| Compound | Symmetry | Case | Theory | Result |
|---|---|---|---|---|
| Cu<sub>2</sub>TeP<sub>2</sub>O<sub>10</sub> | P-1, #2 | - | ML-r²SCAN | mean lattice thermal conductivity with one isotope of each element at 300 K by the Boltzmann equation in r2SCAN 2.9 W/(m K) |
| CaBi<sub>2</sub>O<sub>4</sub> | P4<sub>2</sub>/mbc, #135 | T/K = 300 | ML-r²SCAN | isotopically pure lattice thermal conductivity 2.5 W/(m K) |
| BeGaAlTe4 | I-4 | at 300 K | ML-r2SCAN+rVV10 | isotopically pure lattice thermal conductivity 9 W/(m K) |
| C6H6LiNO4 | P21/c, #14 | at 300 K | ML-r²SCAN | isotopically pure lattice thermal conductivity 1.6 W/(m K) |